{"compound": "actinium tin sulfide Ac2Sn2S5", "space_group": "P-3m1, no. 164", "method": "ML-r2SCAN shifted to the HSE06 gap+SOC", "predicted absorption onset relative to the band gap [eV]": 0.26}
{"compound": "indium scandium vanadium oxide InScV2O8", "space_group": "I-4m2, no. 119", "method": "ML-r2SCAN shifted to the HSE06 gap", "predicted absorption onset relative to the band gap [eV]": 0.29}
{"compound": "silver thallium calcium chloride AgTlCa2Cl6", "space_group": "R3, no. 146", "method": "ML-r2SCAN+rVV10 shifted to the HSE06 gap", "predicted absorption onset relative to the band gap [eV]": 0.14}
{"compound": "MoMgSrBaO6", "space_group": "F-43m, no. 216", "method": "ML-r2SCAN shifted to the HSE06 gap+SOC", "predicted absorption onset relative to the band gap [eV]": 0.27}
{"compound": "K2SiCl4F2", "space_group": "P-31m, no. 162", "method": "ML-r2SCAN+rVV10 shifted to the HSE06 gap", "predicted absorption onset relative to the band gap [eV]": 0.78}
{"compound": "KSr4P3O12", "space_group": "Ama2, no. 40", "method": "ML-r2SCAN shifted to the HSE06 gap", "predicted absorption onset relative to the band gap [eV]": 0.85}
{"compound": "AgLuDy3Cs3P2O13", "space_group": "P1, no. 1", "method": "ML-r2SCAN shifted to the HSE06 gap", "remark": "4f levels left out", "predicted absorption onset relative to the band gap [eV]": 0.72}
{"compound": "C6O14Cl6N2Pd", "space_group": "R-3m", "method": "ML-r2SCAN+rVV10 shifted to the HSE06 gap", "predicted absorption onset relative to the band gap [eV]": 0.15}
{"compound": "CeYH2Br4", "space_group": "P-6m2, no. 187", "method": "ML-r2SCAN+rVV10 shifted to the HSE06 gap", "predicted absorption onset relative to the band gap [eV]": 0.16}
{"compound": "CaGa2SnO6", "space_group": "R-3", "method": "ML-r2SCAN shifted to the HSE06 gap", "predicted absorption onset relative to the band gap [eV]": 0.23}
{"compound": "HgMn2Br6", "space_group": "P-31m", "method": "ML-r2SCAN+U+rVV10 shifted to the HSE06 gap", "predicted absorption onset relative to the band gap [eV]": 0.57}
{"compound": "ScHI2", "space_group": "Cm, no. 8", "method": "ML-r2SCAN+rVV10 shifted to the HSE06 gap", "predicted absorption onset relative to the band gap [eV]": 0.26}
{"compound": "cesium calcium platinum chloride Cs3CaPt2Cl9", "space_group": "C2/c, no. 15", "method": "ML-r2SCAN+rVV10 shifted to the HSE06 gap", "predicted absorption onset relative to the band gap [eV]": 0.34}
{"compound": "barium lead zirconium oxide BaPb2Zr2O7", "space_group": "R32, no. 155", "method": "ML-r2SCAN shifted to the HSE06 gap", "predicted absorption onset relative to the band gap [eV]": 0.22}
{"compound": "barium calcium sulfide Ba2CaS3", "space_group": "P-3m1, no. 164", "method": "ML-r2SCAN shifted to the HSE06 gap+SOC", "predicted absorption onset relative to the band gap [eV]": 0.36}
{"compound": "indium aluminum arsenide InAl4As5", "space_group": "C222_1, no. 20", "method": "ML-r2SCAN+rVV10 shifted to the HSE06 gap", "predicted absorption onset relative to the band gap [eV]": 0.21}
{"compound": "calcium zinc cobalt fluoride CaZnCo2F8", "space_group": "Cmmm, no. 65", "method": "ML-r2SCAN+U shifted to the HSE06 gap", "predicted absorption onset relative to the band gap [eV]": 1.16}
{"compound": "RbNaMnTe2", "space_group": "I-4m2", "method": "ML-r2SCAN+rVV10 shifted to the HSE06 gap", "predicted absorption onset relative to the band gap [eV]": 0.20}
{"compound": "Si16H8O3", "space_group": "P-1, no. 2", "method": "ML-r2SCAN+rVV10 shifted to the HSE06 gap", "predicted absorption onset relative to the band gap [eV]": 0.18}
{"compound": "AgLiGeF6", "space_group": "P-31c, no. 163", "method": "ML-r2SCAN shifted to the HSE06 gap", "predicted absorption onset relative to the band gap [eV]": 0.72}
{"compound": "Pd4OF6", "space_group": "P42/nmc", "method": "ML-r2SCAN+U shifted to the HSE06 gap", "predicted absorption onset relative to the band gap [eV]": 0.15}
{"compound": "Ir2H8CuMoP2O4", "space_group": "P2_1/c, no. 14", "method": "ML-r2SCAN+rVV10 shifted to the HSE06 gap", "predicted absorption onset relative to the band gap [eV]": 0.13}
{"compound": "Ca7YbAt2Br2N4", "space_group": "P21", "method": "ML-r2SCAN shifted to the HSE06 gap", "predicted absorption onset relative to the band gap [eV]": 0.07}
{"compound": "Bi2GeS5", "space_group": "P-1, no. 2", "method": "ML-r2SCAN+rVV10 shifted to the HSE06 gap", "predicted absorption onset relative to the band gap [eV]": 0.28}
{"compound": "B11H9F2N3O", "space_group": "P-1, no. 2", "method": "ML-r2SCAN+rVV10 shifted to the HSE06 gap", "predicted absorption onset relative to the band gap [eV]": 0.11}
{"compound": "Mo7H10Al3FNO12P3", "space_group": "P-1, no. 2", "method": "ML-r2SCAN+rVV10 shifted to the HSE06 gap", "predicted absorption onset relative to the band gap [eV]": 0.12}
{"compound": "potassium thallium antimonide K2TlSb", "space_group": "P2_1/m, no. 11", "method": "ML-r2SCAN+rVV10 shifted to the HSE06 gap", "predicted absorption onset relative to the band gap [eV]": 0.10}
{"compound": "barium zinc chromium oxide BaZnCr2O8", "space_group": "P3m1, no. 156", "method": "ML-r2SCAN+U shifted to the HSE06 gap", "predicted absorption onset relative to the band gap [eV]": 0.08}
{"compound": "Rb2As2OF10", "space_group": "P2_1/c, no. 14", "method": "ML-r2SCAN shifted to the HSE06 gap", "predicted absorption onset relative to the band gap [eV]": 0.42}
{"compound": "Na3B5O9·H2O", "space_group": "Pca2_1, no. 29", "method": "ML-r2SCAN shifted to the HSE06 gap", "predicted absorption onset relative to the band gap [eV]": 0.52}
{"compound": "calcium gallium oxide CaGaO3", "space_group": "P-4, no. 81", "method": "ML-r2SCAN+U shifted to the HSE06 gap", "predicted absorption onset relative to the band gap [eV]": 0.09}
{"compound": "potassium zinc gallium hydride KZnGaH6", "space_group": "Imma, no. 74", "method": "ML-r2SCAN+U shifted to the HSE06 gap", "predicted absorption onset relative to the band gap [eV]": 0.58}